Estimates, from a fitted model

For each compound: ML-estimated thermal expansion coefficient α [10⁻⁶ K⁻¹]; ML-estimated highest optical phonon frequency [THz]; ML-estimated thermal conductivity [W/(m K)]
S₂TeO₆ | 20 33.1 2.00
osmium trioxide (OsO₃) (Pm3̄m) | 1.1 23.0 96
Hg₃La₂O₆ (R3̄c) | 10 19.5 1.54
Nb₃.₅₅Al₀.₄₅ | 8 8.82 12.0
InFe₂B₂ | 14 23.8 13.2
Al₄Cu₂Ca₁₄N₇ | 16 15.8 11.7
P₀.₆La₀.₄O₂ | 9 34.5 3.42
LiRbI₂ | 46 6.11 0.75
Re₀.₈Br₀.₂ | 9 5.63 20.1
K₀.₉₄Ti₀.₁₄Ni₀.₈₆O₂ | 18 21.5 2.47
NaYW₂S₈ | 14 14.5 1.61
As₂I₃ | 34 6.85 0.86
Ni₀.₆₃Au₀.₃₇ (Fm3̄m) | 14 7.37 58
Sr2NiN2 | 17 22.7 3.83
NaLuMo₂O₈ | 12 27.3 2.81
FeNd₂O₄ | 10 18.0 2.72
W₆HoS₈ | 9 12.9 2.96
K2CaSe2O8 | 25 27.4 1.47
SmEr3 | 12 3.86 8.2
BiV₀.₉₄Nb₀.₀₆O₄ | 9 27.6 1.66
Ga2GeO4 (Pnma) | 8 24.8 3.15
Ag₃Pt₅ | 11 5.79 71
MgGe₂As₃ | 7.1 9.46 5.5
Cs5ZrI3F18 | 35 17.4 0.59
KN2C3Cl3 | 36 56.4 1.55
Yb4Tb2O9 | 8 19.2 3.95
Ag₂.₄Ga₀.₆ | 20 4.99 78
GeNb₅Ni₂ | 9 9.28 9.5
Pd₁₃La | 12 6.56 34.5
Na0.94Ti0.72Ni0.28O2 | 14 20.3 2.31
Mo₃Al₂Ge₃O₁₂ | 7.0 25.1 4.73
Ge₂MoSe₆ | 13 10.5 2.26